Compound & Symmetry & Case & Functional & Remark & Result \\
\hline
BiSc₆Te₄ & Cmcm & - & ML-DFT-PBEsol & - & predicted VBM–CBM gap 0.0 eV \\
amorphous hafnium yttrium oxynitride (Hf₀.₇₈Y₀.₂₂O₁.₆₂N₀.₁₈) & - & - & ML-r2SCAN+rVV10 & a learned potential made the glass & E-modulus 143 GPa \\
amorphous S₀.₆₉In₀.₁₃Ga₀.₁Se₀.₀₈ & - & - & ML-r2SCAN+rVV10 & a learned potential made the glass & E-modulus 23 GPa \\
interface between Cd(0001) and Si₃N₄(101̄0) (α-silicon nitride type) & - & - & ML-r2SCAN+rVV10 & this method failed a lab check & work of separation 1.3 J m⁻² \\
ML InSe on a Ru(101̄0) electrode & - & - & ML-r2SCAN+rVV10 with HSE06 band edges & this method failed a lab check & n-type barrier height 1.0 eV \\
Rb₂BaSi₂Te₂O₁₂ & R3̄ & substitutional Ca impurity at the Rb site (CaRb) & ML-DFT-HSE06 & further charges may be stable & (1+/0) defect level above the top of the valence band 4.0 eV \\
amorphous Sn₀.₇₁Mg₀.₁₅B₀.₁₄O₁.₇₈ & - & - & ML-r2SCAN+rVV10 & a learned potential made the glass & E_form -2.0 eV/atom \\
Y₂MgVO₆ & C2/m & - & ML-r2SCAN+U & - & heat of formation -3.4 eV/atom \\
InAlAs (12.5% In)/In₀.₈₁₂₅Ga₀.₁₈₇₅As₀.₃₁₂₅P₀.₆₈₇₅ heterostructure, pseudomorphic on InP(001) & - & - & ML-HSE06 with spin–orbit coupling & this method failed a lab check & CBO (In₀.₈₁₂₅Ga₀.₁₈₇₅As₀.₃₁₂₅P₀.₆₈₇₅ − In₀.₁₂₅Al₀.₈₇₅As) -0.5 eV \\
Ra₂BaTi₂O₇ & I4/mmm & - & ML-DFT-r2SCAN & - & heat of formation -3.3 eV/atom \\
La5ZnS4 & I4/m & (001) surface & ML-r2SCAN+rVV10 & - & work function 2.6 eV \\
Pt₃Tl gate electrode on amorphous SiO₂ & - & - & ML-DFT-r2SCAN & a learned potential made the glass; this method failed a lab check & EWF 4.3 eV \\
Co₁₆Al₁₅B & P2/c & neutral vacant B site (VB), B-rich regime & ML-DFT-r2SCAN & - & formation energy 1.0 eV \\
Ba2MgUO6 & Cmmm & - & ML-DFT-r2SCAN & - & shear modulus G 57 GPa \\
Cs₃Mg₂H₇ & I4/mmm & - & ML-DFT-r2SCAN & - & shear modulus G 15 GPa \\
Mg₃Be₃Zn₁₁Te₁₄As₂ & P1̄ & - & ML-DFT-HSE06 & - & predicted VBM–CBM gap 2.4 eV \\